Neural-network predictions for materials that may not exist (not calculations):

Crystal; Symmetry; Case; Functional; Valence band maximum below the vacuum level [eV]
Ca3N2; R-3c; (0001) surface, from the bulk band edges; ML-r2SCAN meta-GGA; 2.52
RbSbSe2; P-1; (001) surface, from the bulk band edges; ML-r2SCAN+rVV10; 4.68
NaAlCr2O8 (sodium aluminum chromium oxide); No. 12; (11-2) surface, from the bulk band edges; ML-r2SCAN meta-GGA; 8.21
Mo4SiSe8; F-43m; (100) surface, from the bulk band edges; ML-r2SCAN+rVV10; 5.02